A fitted model's guesses for known or invented materials (not simulated directly)

ScSb24As7S48 (Cm) by ML-r²SCAN+D4 → net magnetic moment μ 0.000 μ_B/atom